ML estimates for known or invented materials:

Mg8Pd2Pt (C2/m)
functional: ML-DFT (r2SCAN)
interband ε2 (1.5 eV): 13.8

Hf2Sr (No. 166)
functional: ML-r2SCAN+rVV10
volume: 29.3 Å³ per atom

CoScH3 (No. 221)
functional: ML-r2SCAN+rVV10
cohesive energy: 3.71 eV/atom

In2PtEu (No. 63)
functional: ML-DFT (r2SCAN)
interband ε2 (2 eV): 16.5